Provenance: each value below was estimated by a machine-learned model emulating the named method, and none was calculated or measured. Some random noise has been added.

The ML-r2SCAN result for the bulk-to-interface transfer energy (dopant energy at the best interface site minus that in the semiconductor) of P at a site normally held by Si sitting between the YNi (relaxed from COD 2106095) film and the Si(001) surface (remark: an idealized interface) is -0.40 eV.
Entry for an interstitial Mo atom at the junction of RuO2 and Si(110) (remark: an idealized interface): ML-r2SCAN interface segregation energy (lowest-energy interface site minus semiconductor bulk site) = 0.29 eV.
Within ML-r2SCAN, the dopant segregation energy (best interface site relative to the semiconductor interior, negative if the interface is preferred) for substitutional In on the Si site in the interfacial region of Zr2Cu (relaxed from COD 1524981)/Si(111) (remark: an idealized interface) comes to -1.1 eV.
Turning to YGe (CrB type) on Si(001) with Se substituting for Si at the interface (remark: an idealized interface), the ML-r2SCAN dopant segregation energy (best interface site relative to the semiconductor interior, negative if the interface is preferred) amounts to -2.4 eV.
We consider B on a host lattice site at the SiGe(110) face beneath a layer of Lu (remark: an idealized interface), for which the ML-r2SCAN bulk-to-interface transfer energy (dopant energy at the best interface site minus that in the semiconductor) is -0.89 eV.
The table lists the ML-r2SCAN interface segregation energy (referenced to the dopant inside the semiconductor, negative if the best interface site attracts it) for interstitial Hf at the Si(111) face beneath a layer of PdGa (relaxed from COD 8103055) (remark: an idealized interface) as about -2.4 eV.
[ML-r2SCAN] The segregation energy (minimum dopant energy over interface sites minus its energy within the semiconductor) for Te on a host lattice site at the Si(111) face beneath a layer of Lu (remark: an idealized interface) is about -2.0 eV.
For an interstitial Nb atom where amorphous Zr0.7La0.3O1.85 meets Si(001) (remark: an idealized interface; a learned potential made the glass), the dopant segregation energy (positive if the dopant prefers the semiconductor interior to every interface site) at the ML-r2SCAN level of theory is 0.51 eV.
The value we adopt for the ML-r2SCAN bulk-to-interface segregation energy of Se on a host lattice site where Ta meets SiGe(110) (remark: an idealized interface) is -2.3 eV.
In this work, the bulk-to-interface segregation energy for one Zn atom in place of a host Si atom at the plane of contact between amorphous AlO1.29N0.14 and Si(001) (remark: an idealized interface; a learned potential made the glass) at the ML-r2SCAN level is -0.1 eV.
For the segregation energy (negative when the best interface site is more stable than a site inside the semiconductor) of a single B interstitial at the plane of contact between ZrSi and Si(110) (remark: an idealized interface), ML-r2SCAN yields about -3.4 eV.
